Estimated by a model fitted to DFT

Vanadium interstitial migration in bulk 2H-moly disulfide (P6₃/mmc, #194) (charge state +2) was studied in surrogate r2SCAN, where its migration barrier equals 1.44 eV.

Within surrogate HSE06, Pd on C's site next to Si on C's site in 4H-SiC (P63mc) is found to have a binding energy of the complex (positive means attraction) for neutral pair from neutral constituents of 0.41 eV.

Be on Hf's site next to Sr on Hf's site in HfO2 (Pca21) was studied in estimated HSE06, where its binding energy of the complex (positive means attraction) for (Be(Hf)-Sr(Hf))²⁻ from Be(Hf)⁰ + Sr(Hf)²⁻ equals 1.69 eV.

Within ML-estimated HSE06, a nickel–zinc defect pair (Ni(Ga)–Zn(Ga)) in wurtzite gallium mononitride (P6₃mc, #186) (remark: shallow levels aren't counted) is found to have a donor ionization energy (+/0) of 3.11 eV.

Within ML-estimated HSE06, a cadmium–zirconium defect pair (Cd(Mg)–Zr(Mg)) in periclase (magnesium monoxide) is found to have a binding energy of the complex (positive means attraction) for neutral pair from neutral constituents of 0.32 eV.

Within surrogate HSE06, a lanthanum–molybdenum defect pair (La(B)–Mo(B)) in h-boron nitride is found to have a binding energy of the complex (positive means attraction) for EF = Ev + Eg/2 of 0.86 eV.

Within estimated HSE06, B on Zr's site next to Ti on Zr's site in monoclinic ZrO2 (P21/c) is found to have a binding energy of the complex (positive means attraction) for (B(Zr)-Ti(Zr))²⁻ from B(Zr)⁻ + Ti(Zr)⁻ of 0.1 eV.

Within ML-estimated r2SCAN, tantalum interstitial migration in zircon-type hafnium(IV) silicate (I4₁/amd, #141) (charge state 0) is found to have a migration barrier of 0.54 eV.

A potassium–sodium defect pair (Kᵢ–Naᵢ) in c-elemental silicon was studied in estimated HSE06, where its binding energy of the complex (positive means attraction) for neutral pair from neutral constituents equals -0.25 eV.

Within ML-predicted HSE06, Re on Zn's site next to interstitial In in InGaZnO4 (P2/m) (an ordered alloy) (remark: shallow levels aren't counted) is found to have a (2+/+) defect level above the top of the valence band of 2.59 eV.

Ca on Sn's site next to Ga on Sn's site in rutile SnO2 (P42/mnm) was studied in ML-predicted HSE06 (remark: shallow levels aren't counted), where its (+/0) defect level above the top of the valence band equals 0.44 eV.

Aluminum interstitial migration in bixbyite diindium trioxide (Ia3̄, #206) (charge state +1) was studied in ML-r2SCAN, where its migration barrier equals 1.29 eV.

A phosphorus–zinc defect pair (P(Y)–Zn(Y)) in cubic yttrium sesquioxide was studied in ML-predicted HSE06 (remark: shallow levels aren't counted), where its (-/3-) defect level below the bottom of the conduction band equals 0.74 eV.

Within estimated HSE06, a carbon–niobium defect pair (C(O)–Nb(Ga)) in monoclinic gallium sesquioxide (remark: shallow levels aren't counted) is found to have a (2+/+) defect level above the top of the valence band of 2.57 eV.

Within estimated r2SCAN, V(Ge)-mediated Ta(Ge) diffusion in diamond-cubic germanium (Fd3̄m, #227) (charge state +2) is found to have a migration barrier of 1.7 eV.

A zinc–vacancy defect pair (Zn(O)–V(O)) in wurtzite zinc monoxide was studied in ML-estimated HSE06, where its binding energy of the complex (positive means attraction) for neutral pair from neutral constituents equals 0.89 eV.